Estimates, from a fitted model

Each compound, then its ML-estimated energy of formation [eV/atom]
Co$_{24}$B$_4$Mo$_3$W: -0.12
KSb$_3$I$_{10}$: -0.45
Nb3O10: -2.3
PbTl: -0.05
Rb2HNdCl6: -2.2
AlRuSe (space group P2$_1$/c, #14): -0.65
Ba$_6$Pb$_5$WO$_{17}$: -2.2
VCo2Ge: -0.32